# Learned estimates of DFT results (not calculations)

With ML-r²SCAN, we obtain for Sr2NaIO6 (P2_1/c) a predicted energy gap of 3.66 eV.